Neither calculated nor measured, every value below is a machine-learned model's estimate of what the named method would find. Some random noise has been added.

Estimated DFT-HSE06 puts the total binding energy (neutral cluster relative to all its separate neutral parts, positive if bound) for the dopant-decorated vacancy NSV in diamond cubic Si (Fd-3m, no. 227) at 5.4 eV.
Checked the estimated DFT-HSE06 pair binding energy (neutral pair from neutral constituents, > 0 is attractive) for a defect pair of Au in an interstitial position and Co in an interstitial position in zinc-blende Si₀.₅Ge₀.₅ (compositionally ordered alloy) and got 0.6 eV.
Applied to substitutional Cr on the Si site adjacent to substitutional Br on the Ge site in zinc blende Si₀.₅Ge₀.₅ (compositionally ordered alloy), estimated DFT-HSE06 gives the binding energy of the complex (neutral defects, energy released on pairing) as 2.1 eV.
With estimated DFT-HSE06, the trapping energy (energy released when the neutral cluster binds one more neutral interstitial) for the Al_i defect trapped by a cluster of two P substituted next to a vacancy in Si is 5.52 eV.
When diamond cubic Si (Fd-3m) containing one tantalum atom in an interstitial position attached to a cluster of three S substituted next to a vacancy is treated with estimated DFT-HSE06, the interstitial detachment energy (cost of moving the added interstitial far from the cluster, all species neutral) is about 1.7 eV.
